Estimates from a network trained on simulations for materials that may not exist:

ML-r2SCAN+U+rVV10 run on Ga2P2O7 [Fd-3m, no. 227] finished: G = 70 GPa
ML-r²SCAN run on NaAuNi2 [Cmcm, no. 63] finished: G = 30.0 GPa
ML-r²SCAN run on BaCoAg2 [R-3m, no. 166] finished: G = 19.0 GPa
ML-r²SCAN run on Sr6Ta2Al4Ir3O23 [Pc, no. 7] finished: G = 92 GPa